Machine-learning estimates, not calculations

Ti_Hf-Ta_Hf in monoclinic HfO2 (No. 14) was studied in estimated HSE06, where its pairing energy (positive means attraction) for (Ta_Hf–Ti_Hf)[3−] formed from Ta_Hf[−] + Ti_Hf[2−] equals -0.31 eV. Ni_i-C_Si in 3C-CSi (No. 216) was studied in ML-predicted HSE06, where its pairing energy (positive means attraction) for n-type limit, EF = Ec equals 0.91 eV.